# Values estimated by a neural network

ML-r²SCAN run on palladium chromium oxide (PdCr2O6) (space group C2/c, monoclinic) finished: hole effective mass m_h* = 2.97 m₀
ML-r²SCAN run on FeCoTeC (space group Cm, monoclinic) finished: hole effective mass m_h* = 0.99 m₀
ML-r2SCAN+rVV10 run on Cs2Li2Th2Se11S (space group P21, monoclinic) finished: hole effective mass m_h* = 1.80 m₀
ML-r²SCAN run on rubidium europium beryllium fluoride (RbEuBeF6) (space group P21/m, monoclinic) finished: hole effective mass m_h* = 31.4 m₀
ML-r²SCAN run on K3RbH12F16 (space group R-3c, rhombohedral) finished: hole effective mass m_h* = 25.7 m₀
ML-r²SCAN run on potassium sodium aluminum hydride (K2NaAlH6) (space group C2221, orthorhombic) finished: hole effective mass m_h* = 1.62 m₀
ML-r²SCAN run on yttrium scandium oxide (YScO4) (space group I41/a, tetragonal) finished: hole effective mass m_h* = 2.41 m₀
ML-r2SCAN+rVV10 run on calcium lead chloride (Ca2PbCl6) (space group P-31m, trigonal) finished: hole effective mass m_h* = 1.12 m₀
ML-r²SCAN run on potassium erbium rhodium sulfide (K3Er2RhS6) (space group C2/m, monoclinic) finished: hole effective mass m_h* = 1.98 m₀
ML-r²SCAN run on Nd2OS2 (space group P21/c, monoclinic) finished: hole effective mass m_h* = 1.13 m₀
ML-r2SCAN+rVV10 run on C6H8CuIN2 (space group P21/c) finished: hole effective mass m_h* = 6.8 m₀
ML-r2SCAN+rVV10 run on CdGeAsP (space group I212121) finished: hole effective mass m_h* = 0.296 m₀
ML-r²SCAN run on cesium magnesium hydride (Cs6MgH8) (space group Fm-3m, cubic) finished: hole effective mass m_h* = 1.03 m₀
ML-r2SCAN+rVV10 run on CuC4N2H4Br2 (space group C2/m) finished: hole effective mass m_h* = 4.9 m₀
ML-r2SCAN+U run on CoH3 (space group R-3) finished: hole effective mass m_h* = 2.71 m₀
ML-r2SCAN+rVV10 run on cesium indium technetium bromide (Cs16In3Tc2Br27) (space group P1, triclinic) finished: hole effective mass m_h* = 23.5 m₀
ML-r2SCAN+rVV10 run on Ca2LaBiO4F2 (space group P-1, triclinic) finished: hole effective mass m_h* = 2.73 m₀
ML-r2SCAN+rVV10 run on C4H8Cl2CuN2O4 (space group Cm) finished: hole effective mass m_h* = 9.3 m₀
ML-r2SCAN+rVV10 run on C11H11F2N3O3 (space group P-1, triclinic) finished: hole effective mass m_h* = 11.1 m₀
ML-r2SCAN+rVV10 run on Cs2TaOCl5 (space group I4mm) finished: hole effective mass m_h* = 2.61 m₀
ML-r²SCAN run on aluminum cobalt copper oxide (Al4Co2Cu6O15) (space group P-1, triclinic) finished: hole effective mass m_h* = 7.3 m₀
ML-r²SCAN run on calcium lanthanum palladium oxide (CaLa2PdO5) (space group P21, monoclinic) finished: hole effective mass m_h* = 5.9 m₀
ML-r2SCAN+U+rVV10 run on V(HSeO3)2·4H2O (space group C2/c) finished: hole effective mass m_h* = 27.6 m₀
ML-r²SCAN run on gallium aluminum oxide (Ga2Al4O7) (space group Cm, monoclinic) finished: hole effective mass m_h* = 1.39 m₀
ML-r²SCAN run on Tl2Si2O5 (space group Fm-3m) finished: hole effective mass m_h* = 2.93 m₀
ML-r2SCAN+rVV10 run on In2GeSe5 (space group C2221, orthorhombic) finished: hole effective mass m_h* = 1.11 m₀
ML-r²SCAN run on RbK2Yb(VO4)2 (space group P-3m1, trigonal) finished: hole effective mass m_h* = 11.1 m₀
ML-r²SCAN run on dysprosium niobium oxide (DyNbO4) (space group P2/c, monoclinic) finished: hole effective mass m_h* = 2.16 m₀
ML-r²SCAN run on NaCu2VS4 (space group P-42m) finished: hole effective mass m_h* = 1.24 m₀
ML-r2SCAN+rVV10 run on Sr2HgO2Br2 (space group C2/m, monoclinic) finished: hole effective mass m_h* = 2.96 m₀
ML-r2SCAN+rVV10 run on CsGe3N3 (space group Pmc21) finished: hole effective mass m_h* = 1.26 m₀
ML-r²SCAN run on Ra3In2Ge4O14 (space group P321, trigonal) finished: hole effective mass m_h* = 6.1 m₀